Estimates, from a fitted model

ML-estimated S-wave velocity [m/s]:
P2$_{1}$/c Ag$_{2}$S$_{0.98}$Se$_{0.02}$ is 1172
Zr1.0304Ir0.0896Pt0.98Sb0.9 is 2070
Cu$_{4}$SrGe$_{2}$Se$_{7}$ is 2033
Ni4Sb3.19Ge8.81 is 2553
SiSnTe3 is 1467
NbIn$_{0.4}$Al$_{0.6}$Bi$_{2}$ is 1850
K$_{3}$As$_{7}$ is 1548
Ca0.75Sr0.25AgAs is 2534
Ia$\bar{3}$d Ga$_{5}$La$_{3}$O$_{12}$ is 3397
Ba$_{0.42}$Ni$_{4}$Sb$_{10.9}$Sr$_{1.1}$ is 2320
AuBa$_{2}$N is 1551
YbLiTe$_{2}$ is 1758
Fm$\bar{3}$m Be$_{1.6}$Zn$_{0.4}$Ge$_{0.79}$Sn$_{0.2}$Sb$_{0.01}$ is 3800
Mg$_{2}$Si$_{0.49}$Al$_{0.35}$Ga$_{0.15}$Bi$_{0.01}$ is 3498
LaCo4Sn3As9 is 3005
CuCdAsSe$_{3}$ is 1768